Surrogate-model predictions

ML-estimated r²SCAN+rVV10 gives the HfMo2(110) [Fd-3m]/Cs(110) [Im-3m] interface a work of interfacial separation of 0.94 J/m2.
ML-estimated r²SCAN+rVV10 gives La(001) on V2C(111) (ζ-Fe2N type) (remark: this method has passed no lab check, and failed one on pairs that react) a work of separation (WoS) of 2.86 J/m2.
ML-estimated r²SCAN+rVV10 gives the Ti2C(111) [Fd-3m]/Ti2GaN(0001) [P63/mmc] interface a work of interfacial separation of 5.76 J/m2.
ML-estimated r²SCAN+rVV10 predicts that the GaGeTe(0001) [R-3m]/Rb2Te(111) [Fm-3m] interface has a work of interfacial separation of 0.16 J/m2.
ML-estimated r²SCAN+rVV10 gives the Bi(01-15) [R-3m]/MgAl2Se4(0001) [R-3m] interface (remark: this method failed a lab check: work of separation) a work of interfacial separation of 0.19 J/m2.
ML-estimated r²SCAN+rVV10 predicts that the Nb2Se(100) [C2/m]/HfC(100) [Fm-3m] interface has a work of interfacial separation of 2.15 J/m2.
ML-estimated r²SCAN+rVV10 predicts that the Sm2O2Se(01-11) [P-3m1]/AlGaN2(010) [Pmc21] [wurtzite (10-10)] interface has a work of interfacial separation of 1.21 J/m2.
ML-estimated r²SCAN+rVV10 predicts that Zr(0001) on NaF(001) (rock salt type) (remark: this method failed a lab check: a work of adhesion's change between two substrates) has a work of separation (WoS) of 0.59 J/m2.